Calculated results with some random noise added

Q: What does approximate DFT-HSE06 give for Ta_Hf–N_O in polar orthorhombic hafnium(IV) oxide (space group Pca2₁)?
A: The binding energy (positive if they attract) (N_O(+1) + Ta_Hf(+1) → N_O–Ta_Hf(+2)) is -0.25 eV.